Surrogate-model predictions

According to estimated HSE06, O substituting for S beside substitutional K on the W sublattice in bulk 2H-WS2 (remark: shallow levels aren't counted) has a transition level below conduction band (-2/-3) of 0.39 eV.

According to surrogate HSE06, the Be_i-Ni_i pair in cubic diamond (C) has a binding energy (positive if they attract) (Be_i(+1) + Ni_i(+1) → Be_i–Ni_i(+2)) of -0.57 eV.

According to ML-HSE06, an extra, interstitial O atom beside a Cl_i interstitial in α-Al2O3 has a binding energy (positive if they attract) (Cl_i(-1) + O_i(-2) → Cl_i–O_i(-3)) of 0.27 eV.

According to estimated HSE06, a nearest-neighbor pair of a Cu interstitial and N in place of one O atom in low quartz (SiO2) has a binding energy (positive if they attract) (N_O(0) + Cu_i(+1) → N_O–Cu_i(+1)) of 1.33 eV.

According to estimated HSE06, a complex of Mn on the Hf site and Ta replacing a Hf atom in monoclinic HfO2 has an energy released by the reaction Mn_Hf(-3) + Ta_Hf(0) → Mn_Hf–Ta_Hf(-3) of 0.29 eV.

At the surrogate HSE06 level, a S_Si substitution next to a Fe_i interstitial in diamond cubic Si (remark: shallow levels aren't counted) shows a +1/0 thermodynamic level below the CBM of 0.46 eV.

According to ML-HSE06, the Zr_Ga-C_i pair in zinc-blende GaAs (remark: shallow levels aren't counted) has a distance of the 0/-1 level below the conduction band of 0.1 eV.

According to ML-HSE06, the C_Zr-W_Zr complex in monoclinic ZrO2 (remark: shallow levels aren't counted) has a +4/+3 charge-state transition energy above the VBM of 0.11 eV.

At the ML-r2SCAN level, Li(Zn) diffusing via V(Zn) in charge state -3 in zinc-blende ZnS shows a migration enthalpy of 1.18 eV.

At the estimated HSE06 level, a nearest-neighbor pair of a Li_i interstitial and substitutional phosphorus on the silicon sublattice in 4H-SiC (space group P63mc) shows a binding energy for all-neutral constituents of 1.04 eV.

At the ML-HSE06 level, a complex of a Be atom occupying a Ga site and a Cr_i interstitial in cubic GaSb shows a binding energy associated with Be_Ga(-1) + Cr_i(0) → Be_Ga–Cr_i(-1) of 0.17 eV.

According to surrogate HSE06, a Zr_Ga substitution paired with a N_i interstitial in wurtzite GaN (space group P63mc) has a pair binding energy at total charge +1 of 0.61 eV.

According to ML-estimated HSE06, a nearest-neighbor pair of substitutional N on the As sublattice and a Ge atom occupying a B site in zinc-blende BAs (remark: shallow levels aren't counted) has a transition level below conduction band (+1/0) of 0.9 eV.

According to ML-estimated HSE06, substitutional N on the B site in the first coordination shell of a single Re atom replacing B in bulk hexagonal BN (remark: shallow levels aren't counted) has a transition level below conduction band (0/-1) of 1.11 eV.

At the ML-predicted HSE06 level, substitutional Fe on the Y site as a nearest neighbour of a single H interstitial in bixbyite Y2O3 shows a binding energy (positive if they attract) (Fermi level at mid-gap) of 0.65 eV.

At the ML-r2SCAN level, the interstitial Se atom [0] in SiGe, ordered as zinc blende (the real alloy is random) shows an activation energy for migration of 1.42 eV.

According to ML-estimated HSE06, a nearest-neighbor pair of interstitial Be and Ba at a Zn site in wurtzite ZnO (space group P63mc) has a defect-pair binding energy for Ba_Zn(0) + Be_i(+2) → Ba_Zn–Be_i(+2) of 0.22 eV.

According to estimated HSE06, interstitial Sb in the +3 charge state in wurtzite AlN has a migration barrier of 1.98 eV.

At the surrogate HSE06 level, a complex of the F_O substitutional defect and substitutional Fe on the Zr site at nearest-neighbour separation in HfZrO4 (space group Pc) (an ordered alloy) shows a complex binding energy with E_F at the host's own trapped hole's level of -0.05 eV.

According to ML-HSE06, the Mo_Ge substitutional defect next to a single N atom replacing O in rutile GeO2 has a binding energy (positive if they attract) (Mo_Ge(+2) + N_O(0) → Mo_Ge–N_O(+2)) of 0.13 eV.

At the surrogate HSE06 level, H atom at an interstitial site in the -1 charge state in zinc-blende InP shows a diffusion barrier of 1.11 eV.

According to ML-predicted HSE06, the Li_Al substitutional defect paired with the Si_La substitutional defect at nearest-neighbour distance in rhombohedral LaAlO3 (space group R-3c) (remark: shallow levels aren't counted) has a +3/+2 level, VBM-referenced of 0.01 eV.

At the ML-predicted HSE06 level, I replacing an O atom next to a Be atom at an interstitial site in anatase TiO2 shows a neutral binding energy of -0.23 eV.

According to ML-predicted HSE06, the Mn-on-Ga substitution in the first coordination shell of the P_O substitutional defect in β-Ga2O3 has a complex binding energy, Mn_Ga(+1) + P_O(+3) → Mn_Ga–P_O(+4) of 0.95 eV.